According to ML-r2SCAN+rVV10 shifted to the HSE06 gap, In4H12N6O3 in P-1 has a Abbe number of 24.6.

According to ML-r2SCAN shifted to the HSE06 gap, Ba2YCu3O6 in P-1 has a Abbe number of 9.1.

According to ML-r2SCAN shifted to the HSE06 gap, LiSrB3H12 in P21212 has a Abbe number of 49.8.

At the ML-r2SCAN shifted to the HSE06 gap level, Cu2TeMoO6 in P-1 shows a Abbe number of 7.2.